Estimates, from a fitted model

For each compound: ML-estimated rigidity modulus [GPa]; ML-estimated bulk modulus K [GPa]
Zr-Nb compound ZrNb2 = 24 139
Ca0.58Na0.42Fe2As2 (calcium sodium iron arsenide) = 34 68
Fe2.6325La0.2925Ca0.081Sr0.069Al1.9Si3O12 = 100 179
Hf2GaN (P63/mmc) = 110 194
Ru3Si (ruthenium silicide) = 120 278
Co3Ge4 (cobalt germanide) = 70 147
Zr0.3Hf0.7F4 = 49 85
CdC2N2O2 = 15 36.8
BaH4SO6 = 13 33.7
Ba2ZnScPS3 = 32 54
Cu6Si5 (copper silicide) = 58 123
BaSC = 17 40.9
DyFe2Os2C (dysprosium iron osmium carbide) = 90 219
WI6 = 7.2 12.3
HN0.8789O0.0561 (Fm-3m) = 6.2 12.7
Ti3Si0.4Ge0.6C2 = 130 174